| Formula | Theory | Remark | Rigid work of separation [J m⁻²] |
|---|---|---|---|
| crystalline MoCrN2 on amorphous HfSiO4 | ML-r2SCAN meta-GGA | a learned potential made the glass | 1.32 |
| crystalline Zr3HfN4/a-Al2O3 stack | ML-r2SCAN meta-GGA | a learned potential made the glass | 1.28 |
| crystalline Re3NiN4/a-ZrO2 stack, with 4.5 interfacial O atoms per nm² | ML-r2SCAN meta-GGA | a learned potential made the glass | 3.56 |
| V3Bi/a-SiO2 stack | ML-r2SCAN meta-GGA | a learned potential made the glass | 0.14 |
| Pb3Ta/a-ZrO2 stack | ML-r2SCAN meta-GGA | a learned potential made the glass | 0.37 |
| RhAl on amorphous ZrO2 | ML-r2SCAN meta-GGA | a learned potential made the glass | 2.08 |
| crystalline MoNbN2/a-Al2O3 stack | ML-r2SCAN meta-GGA | a learned potential made the glass | 1.61 |
| La3Si/a-HfO2 stack, with 4.5 interfacial O atoms per nm² | ML-r2SCAN meta-GGA | a learned potential made the glass | 3.50 |
| ZnSi/a-Al2O3 stack | ML-r2SCAN meta-GGA | a learned potential made the glass | 1.17 |
| crystalline HfAlN2/a-HfSiO4 stack | ML-r2SCAN meta-GGA | a learned potential made the glass | 2.36 |
| Ni3Ru/a-ZrO2 stack | ML-r2SCAN meta-GGA | a learned potential made the glass | 1.98 |
| Y3Ti/a-Al2O3 stack | ML-r2SCAN meta-GGA | a learned potential made the glass | 4.08 |
| PbRe/a-Al2O3 stack | ML-r2SCAN meta-GGA | a learned potential made the glass | 0.24 |
| largely disordered Zr3Ba/a-Al2O3 stack, with 4.5 interfacial O atoms per nm² | ML-r2SCAN meta-GGA | a learned potential made the glass | 2.88 |
| Lu3Y/a-HfO2 stack | ML-r2SCAN meta-GGA | a learned potential made the glass | 4.24 |
| Ta3Re/a-Al2O3 stack | ML-r2SCAN meta-GGA | a learned potential made the glass | 3.05 |
| largely disordered BeZn/a-Al2O3 stack | ML-r2SCAN meta-GGA | a learned potential made the glass | 2.13 |
| Ta3V/a-HfSiO4 stack | ML-r2SCAN meta-GGA | a learned potential made the glass | 2.37 |
| crystalline RhW/a-HfSiO4 stack | ML-r2SCAN meta-GGA | a learned potential made the glass | 1.56 |
| AgSr/a-HfSiO4 stack | ML-r2SCAN meta-GGA | a learned potential made the glass | 2.02 |
| Ti3Nb/a-Al2O3 stack | ML-r2SCAN meta-GGA | a learned potential made the glass | 3.92 |
| IrSi3/a-HfSiO4 stack | ML-r2SCAN meta-GGA | a learned potential made the glass | 1.11 |
| crystalline W3Ir on amorphous SiO2 | ML-r2SCAN meta-GGA | a learned potential made the glass | 1.72 |
| crystalline Pt3Ru/a-ZrO2 stack, with 2 interfacial O atoms per nm² | ML-r2SCAN meta-GGA | a learned potential made the glass | 1.93 |